Predictions of a model fitted to DFT for real and hypothetical materials (not simulated directly):

With ML-r2SCAN+rVV10, we obtain for tetragonal BaHg2Te2 (space group I4/mmm) a cell volume per atom of 33.9 A^3/atom.